Surrogate-model predictions

cubic Ar(100) covered by cubic SiGe(110)
functional: ML-r²SCAN+rVV10
interfacial work of separation: 0.1 J/m²

Cmcm HfSi2(010) on Pa-3 PdAs2(100)
functional: ML-r²SCAN+rVV10
interfacial work of separation: 2.6 J/m²

I4/mcm Mo5Si3(100) on Pm-3n V3Ge(100)
functional: ML-r²SCAN+rVV10
interfacial work of separation: 4.5 J/m²

Pnma TiB(101) on Fm-3m Th(111)
functional: ML-r²SCAN+rVV10
interfacial work of separation: 3.2 J/m²

orthorhombic Cr₃C₂(101) covered by monoclinic Sr₂Ru₃O₁₀(100)
functional: ML-r²SCAN+rVV10
interfacial work of separation: 3 J/m²

brownmillerite Ba₂In₂O₅(100) covered by trigonal Zr₅Te₆(10-11)
functional: ML-r²SCAN+rVV10
remark: this method failed a lab check: work of separation
interfacial work of separation: 2.6 J/m²

P-4m2 AlInP2(100) [zincblende (110)] on Pnma LaAsTe(001)
functional: ML-r²SCAN+rVV10
interfacial work of separation: 0.7 J/m²

tetragonal TaO₂(100) covered by cubic YPt₃(100)
functional: ML-r²SCAN+rVV10
interfacial work of separation: 2 J/m²

monoclinic Zn₂V₂O₇(110) covered by tetragonal TeO₂(110)
functional: ML-r²SCAN+rVV10
interfacial work of separation: 0.8 J/m²

rutile RuO₂(110) covered by cubic ZrMo₂(111)
functional: ML-r²SCAN+rVV10
interfacial work of separation: 4.9 J/m²

fcc Co(100) covered by cubic Nb₃Pt(111)
functional: ML-r²SCAN+rVV10
interfacial work of separation: 4.1 J/m²

Si₃N₄(10−10) (α-silicon nitride structure) covered by Ce(001)
functional: ML-r²SCAN+rVV10
remark: this method failed its lab check
interfacial work of separation: 3.2 J/m²

C2/m Pt3Si(110) on Pnma BaBr2(001)
functional: ML-r²SCAN+rVV10
remark: this method failed a lab check: work of separation
interfacial work of separation: 0.7 J/m²

Pa-3 PtAs2(100) on I4/mmm Ba2ZrO4(001)
functional: ML-r²SCAN+rVV10
interfacial work of separation: 0.8 J/m²

trigonal AgScSe₂(10-10) covered by fcc Ag(111)
functional: ML-r²SCAN+rVV10
remark: this method failed a lab check: work of separation
interfacial work of separation: 1.1 J/m²

cubic NaCl(100) covered by tetragonal YSi₂(001)
functional: ML-r²SCAN+rVV10
remark: this method failed a lab check: work of separation
interfacial work of separation: 0.4 J/m²

tetragonal CuGaS₂(101) covered by trigonal Ti₂O(0001)
functional: ML-r²SCAN+rVV10
remark: this method failed a lab check: work of separation
interfacial work of separation: 3.2 J/m²

tetragonal NbTe₄(100) covered by rhombohedral Ni₃S₂(01-12)
functional: ML-r²SCAN+rVV10
interfacial work of separation: 1.3 J/m²

hexagonal CaAgP(0001) covered by cubic Nb₃Ge(111)
functional: ML-r²SCAN+rVV10
remark: this method failed a lab check: work of separation
interfacial work of separation: 1.5 J/m²

monoclinic HfO₂(10-1) covered by tetragonal BaAu₂O₄(100)
functional: ML-r²SCAN+rVV10
interfacial work of separation: 2.3 J/m²

Pmn21 TaIrTe4(001) on Im-3m Na(110)
functional: ML-r²SCAN+rVV10
interfacial work of separation: 0.9 J/m²

Ti-terminated Ti₃AlC₂(0001) (312 MAX type) covered by La(111)
functional: ML-r²SCAN+rVV10
remark: this method has passed no lab check, and failed one on pairs that react
interfacial work of separation: 2.6 J/m²

trigonal Zr₅Te₆(10-10) covered by tetragonal ZrH₂(101)
functional: ML-r²SCAN+rVV10
interfacial work of separation: 1.2 J/m²

trigonal SrMg₂Sb₂(0001) covered by kagome CoSn(0001)
functional: ML-r²SCAN+rVV10
remark: this method failed a lab check: work of separation
interfacial work of separation: 1.6 J/m²

rhombohedral NaHF₂(01-12) covered by fcc Cu(111)
functional: ML-r²SCAN+rVV10
remark: this method failed a lab check: work of separation
interfacial work of separation: 0.3 J/m²

P4/mmm CoPt(100) on R-3m NaTlO2(10-14)
functional: ML-r²SCAN+rVV10
remark: this method failed a lab check: work of separation
interfacial work of separation: 2.1 J/m²

rhombohedral LiCoO₂(10-14) covered by rock-salt GdSb(100)
functional: ML-r²SCAN+rVV10
remark: this method failed a lab check: work of separation
interfacial work of separation: 1.7 J/m²

tetragonal Mo₂B(001) covered by tetragonal Zr₅Te₄(110)
functional: ML-r²SCAN+rVV10
interfacial work of separation: 2.1 J/m²

Fm-3m Pd(111) on R-3c Ti2O3(01-12)
functional: ML-r²SCAN+rVV10
interfacial work of separation: 2.8 J/m²

hexagonal AuSn(0001) covered by tetragonal HfH₂(101)
functional: ML-r²SCAN+rVV10
interfacial work of separation: 2 J/m²

Pm-3m YbHg(110) on I4/mmm Ba4As2O(101)
functional: ML-r²SCAN+rVV10
remark: this method failed a lab check: work of separation
interfacial work of separation: 1 J/m²

perovskite KMgH₃(100) covered by cubic Ir(100)
functional: ML-r²SCAN+rVV10
remark: this method failed a lab check: work of separation
interfacial work of separation: 1.4 J/m²